Estimates only: a machine-learned model predicted what each named method would give, and no value below is a calculation or measurement. Some random noise has been added.

The ML-r2SCAN number for the segregation energy (final minus initial energy as the dopant leaves the semiconductor interior for the best interface site) of In substituting for Si at the boundary between Si(111) and a film of ScNi2Ga (remark: an idealized interface) is -1.76 eV.
The predicted segregation energy per atom (most stable interface position minus a position inside the semiconductor) for one B atom in an interstitial position at the interface between ZrNi2Ga and Ge(110) (remark: an idealized interface), using ML-r2SCAN, is about -3.99 eV.
ML-r2SCAN segregation energy (negative when the best interface site is more stable than a site inside the semiconductor) for a substitutional C atom in the interfacial region of CaGe2/Si(111) (remark: an idealized interface): about 0.5 eV.
The interfacial segregation energy for a substitutional Sb atom located at the Si(001)/Au (fcc) boundary (remark: an idealized interface), according to ML-r2SCAN, is -0.9 eV.
The ML-HSE06 result for the pair binding strength (energy by which the neutral pair lies below its separate neutral constituents) of a defect pair in cubic BN with an extra Cr atom between lattice sites next to Ba substituting for B is 5.5 eV.
We consider the W_i defect immediately neighbouring Sn on a host lattice site in Si, for which the ML-HSE06 pair stabilization energy (energy saved by combining two neutral defects into a neutral complex) is about 0.2 eV.
The ML-HSE06 prediction for the trap binding energy (last interstitial only, all species neutral, positive if trapped) of interstitial O trapped by a single Ga2V defect in germanium is 2.6 eV.
Evaluating the interstitial binding energy (relative to the existing neutral cluster and a distant neutral interstitial, positive if bound) for the complex formed when an extra Zr atom between lattice sites joins the dopant-decorated vacancy Ga2V in silicon with ML-HSE06 gives 2.4 eV.
In this work, the neutral complex binding energy for a single Ag interstitial paired with an interstitial Ru atom at nearest-neighbour distance in SiGe at the ML-HSE06 level is 0.4 eV.
In the ML-HSE06 description of the nearest-neighbour configuration of one Y atom in place of a host Ca atom and a vacancy on the F sublattice in CaF2, the binding energy (energy released when two neutral defects form a neutral pair) is -0.3 eV.
[ML-r2SCAN] The bulk-to-interface transfer energy (dopant energy at the best interface site minus that in the semiconductor) for Zn on a host lattice site at the Si(110) face beneath a layer of Nb2Se3 (remark: an idealized interface) is -1.7 eV.
The entry for Pt(111) on rock salt-type MgO(110) with N at 11.5 atoms per nm² trapped beneath the film (remark: this method failed a lab check: a work of adhesion's change between two substrates) records the ML-r2SCAN+rVV10 relaxed interfacial work of separation as 0.45 J/m2.
Q: What is the ML-r2SCAN bulk-to-interface segregation energy for Mo2C (ζ-Fe2N type) on SiGe(001) with the Ga-on-Si substitution at the interface (remark: an idealized interface)? A: -0.7 eV.
If ML-HSE06 is used for the complex formed when B at an interstitial site joins the vacancy-dopant cluster Bi3V in Ge (remark: all defects neutral), the resulting interstitial-to-cluster binding energy is 2.4 eV.
The value we adopt for the ML-HSE06 association energy (energy released on pairing, with all species neutral) of the Pd_i defect and La substituting for Ge side by side in germanium is 1.9 eV.
Applied to the P_Si substitutional defect at the plane of contact between Bi (arsenic type) and Si(111) (remark: an idealized interface), ML-r2SCAN gives the segregation energy (final minus initial energy as the dopant leaves the semiconductor interior for the best interface site) as about -0.50 eV.
